Compound, Symmetry, Method, Remark, "Normalized volume derivative of the magnetic moment, (V/M)(dM/dV)"
TlVNdO6, C2/c, ML-r²SCAN, 4f moments left out, 0.27
C3H3MnKO6, P-1, ML-r2SCAN+U+rVV10, -, 0.01
Mn5CuS8, F-43m, ML-r²SCAN, -, 0.62
Mn10Cu6Si2Ni9Ge3, P4/mmm, ML-r²SCAN, -, 0.62
FeMn6Al6, Imm2, ML-r²SCAN, -, 1.14
Co5Se8, F-43m, ML-r²SCAN, -, 2.16
AuIr3Ga2, P4/mmm, ML-r²SCAN, -, 3.79
CoBPO4(OH)2, P3_121, ML-r2SCAN+U, -, -0.01